# ML estimates for known or invented materials (not first-principles results)

monoclinic TaCrAs₄ (Cm) / ML-r2SCAN / r.m.s. Fermi speed 2.67 ×10⁵ m/s
hexagonal TaZr₃ (P6₃/mmc) / ML-r2SCAN / r.m.s. Fermi speed 3.79 ×10⁵ m/s